(110) orthorhombic Y₃Zn surface (space group Immm) | ML-DFT-r2SCAN | specific surface energy: 1.07 J/m²
Ge2MnAl (space group P4/mmm) | ML-DFT-r2SCAN | compression modulus: 82 GPa
tetragonal Mg₂Ru₂As (space group P4/mbm) | ML-DFT-r2SCAN | compression modulus: 127 GPa
triclinic RbSbBrF₃ (space group P1̄), F monovacancy (VF), under the most favorable growth conditions for the defect | ML-r²SCAN with HSE06 band edges (remark: further charges may be stable) | energy of defect formation with the Fermi level at the gap centre: 1.03 eV
Ni21InB20 (space group Pm-3m), (211) surface | ML-DFT-r2SCAN | E_vac − E_F: 5.03 eV
amorphous Hf69Al22Ti9 oxide | ML-r²SCAN with HSE06's shift (remark: a learned potential made the glass; this method failed a lab check) | estimated E_g (Tauc): 4.37 eV
Mo (110)/Si-terminated RuSi (111) interface | ML-r²SCAN+rVV10 (remark: this method failed a lab check) | reversible work per unit area to separate the interface into two free surfaces: 4.22 J/m²
CsSnBi (space group P-4m2), at 300 K | ML-DFT-r2SCAN | phonon thermal conductivity of the isotopically pure crystal: 0.252 W/m-K
I41md TaP(001) on Fm-3m PbSe(100) | ML-r²SCAN+rVV10 (remark: this method failed a lab check) | work per unit area to separate the interface into two free surfaces: 2.70 J/m²
monoclinic VAs₄ (space group C2/c), As vacancy migration, path: the easiest | ML-HSE06 on a learned potential's paths | E_m: 0.47 eV
P42/mnm MgF2(110) on P63/mmc V2AlC(0001) | ML-r²SCAN+rVV10 (remark: this method failed a lab check) | work per unit area to separate the interface into two free surfaces: 1.27 J/m²
tetragonal Ag₅(PO₄)Te (space group P4/nmm) | ML-DFT-r2SCAN | high-frequency dielectric constant: 6.65
Y2Mo3O12 (space group P-31c) | ML-DFT-r2SCAN (remark: without LO-TO splitting) | top zone-centre optical mode: 987 cm-1
a-Al₂O₃ with a ScLu metal gate | ML-DFT-r2SCAN (remark: a learned potential made the glass) | unrelaxed W_sep: 4.56 J/m²
tetragonal Sc₂HfMg₅ (space group I4₁/amd) | ML-DFT-r2SCAN | G: 30.1 GPa
monoclinic Sr₂GeF₈ (space group C2/m) | ML-r²SCAN+rVV10 | average electron effective mass: 0.72 m0
AgInO₂ (011̄2)/PbClF (001) heterostructure | ML-r²SCAN+rVV10 with HSE06 band edges | VBO (AgInO₂ relative to PbClF): 1.51 eV
amorphous Sb₃₉Te₃₈Si₂₃ | ML-r²SCAN+rVV10 (remark: a learned potential made the glass) | formation energy E_f: 0.08 eV per atom
trigonal LaRhTeO₆ (space group P312) | ML-r²SCAN+rVV10 | m_h: 5.2 m0
SrLaAgTe2Se (space group Cmcm), at 300 K | ML-r²SCAN+rVV10 | phonon thermal conductivity of the isotopically pure crystal: 1.38 W/m-K
hexagonal La₂Ti₄O₁₁ (space group P6₃) | ML-DFT-r2SCAN | m_h: 5.3 m0
rhombohedral La₁₀Ga₁₅Ir₂Pt₃ (space group R3m) | ML-DFT-r2SCAN | E_f: -0.83 eV per atom
tetragonal La₂C₂P (space group P4/nmm) | ML-r²SCAN+rVV10 | estimated bandgap energy: 0.00 eV
Y2O2(O2) (space group P21/c) | ML-DFT-r2SCAN | compression modulus: 150 GPa
rhombohedral Li₅AgGa₆C₆ (space group R3̄m) | ML-DFT-r2SCAN | compression modulus: 112 GPa
rhombohedral Ta₂V₃Si (space group R3̄m) | ML-DFT-r2SCAN | estimated bandgap energy: 0.00 eV
Pnma PtGe(011) on I4/mcm KInTe2(100) | ML-r²SCAN+rVV10 with HSE06 band edges (remark: this method failed a lab check) | barrier height Φ_Bn: 0.23 eV
Al (110)/Sr₂SnS₄ (010) | ML-r²SCAN+rVV10 (remark: this method failed a lab check) | work per unit area to separate the interface into two free surfaces: 0.71 J/m²
tetragonal MgHgZn₂Se₄ (space group I4̄2m) | ML-r²SCAN and r²SCAN+rVV10 | static relative permittivity: 10.8
amorphous Ta₃₃Se₃₀Te₁₉As₁₈ | ML-DFT-r2SCAN (remark: a learned potential made the glass) | static relative permittivity: 18.7
hexagonal Sc (space group P6/mmm), dilute Ga dopant | ML-DFT-r2SCAN | enthalpy of dissolution of the solute from its elemental form: -1.28 eV
TiO₂ (112) (I4₁/amd)/Gd₂O₃ (110) heterostructure | ML-r²SCAN+rVV10 with HSE06 band edges (remark: 4f levels left out) | VBO (TiO₂ relative to Gd₂O₃): -0.50 eV